# Learned estimates of DFT results for materials that may not exist

Crystal & Space group & Method & Localized surface plasmon resonance quality factor −ε$_1$/ε$_2$ at 633 nm \\
\hline
Pd$_3$Mg$_9$CaBa$_2$ & P2$_1$/m & ML-DFT-r2SCAN & 1.20 \\